CeO2(111) (fluorite structure)–Ag(111) interface by ML-r²SCAN+rVV10 => interfacial separation 2.26 angstrom
MgF2(110) (rutile structure)–Ba(110) interface by ML-r²SCAN+rVV10 => interfacial separation 2.09 angstrom
N-ended Ta2N(11−21) (ε-Fe2N structure)–Pb(111) interface by ML-r²SCAN+rVV10 => interfacial separation 2.03 angstrom
LiNbO3(11−20) (lithium niobate structure)–Os(0001) interface by ML-r²SCAN+rVV10 => interfacial separation 1.70 angstrom
Sb(0001) on Sn-ended CaSnO3(010) (orthorhombic perovskite structure) by ML-r²SCAN+rVV10 => interfacial separation 2.12 angstrom
Zn(0001) on CoSi2(110) (fluorite structure) by ML-r²SCAN+rVV10 => interfacial separation 2.08 angstrom
C(0001) (graphite structure)–V(110) interface by ML-r²SCAN+rVV10 => interfacial separation 1.81 angstrom
Al-ended LiAlO2(101) (γ-LiAlO2 structure)–Pt(111) interface by ML-r²SCAN+rVV10 => interfacial separation 1.85 angstrom